Estimates, from a fitted model

ML-estimated fundamental band gap [electron volts]:
TlInTe$_{0.5}$S$_{1.5}$, 1.91
Na$_{1.76}$Al$_{0.04}$S, 2.91
K2Cd2In2SnS8, 2.58
Gd$_{0.0002}$LiY$_{0.0074}$TaO$_{3}$, 4.59
Yb$_{0.85}$Lu$_{0.15}$VO$_{4}$ [I4$_{1}$/amd], 3.74
Ba2 Ca1 N1 Sb1, 1.14
Ga1.974Zn0.026O3, 4.99
Cs1 Cu1 S4 Tb2, 1.96
Mo$_{0.39}$Tl$_{0.61}$Se$_{2}$, 1.22
Al2 Ge1 O5, 7.10
Cs$_{0.6}$K$_{2}$Na$_{0.4}$InAs$_{2}$ [Ibam], 1.03
Cs$_{2}$MoO$_{2.03}$Cl$_{3.97}$, 2.81
Bi1 Cl6 K2 Na1, 3.21
O6 Te2 Tl1 Y1, 3.24
Cs1 Ir2 O6 Y1, 0.34
As4 Dy1 S11 Sr3 Tl1, 2.10
I5 La1 O15 Sr1, 4.29
CsH2(BrO3)3, 5.23
Cs1 Cu2 Se4 Ta1, 2.21
Al1 Sb1 Sr2 Te5 [Pnma], 1.16
Ag1 As1 Be1 S5 Sn1, 2.03
Na2ZnZr0.25Ge1.75S6, 2.87
AlAs$_{0.75}$Sb$_{0.25}$, 1.74
Cu2 Ge8 O19 Rb2, 3.18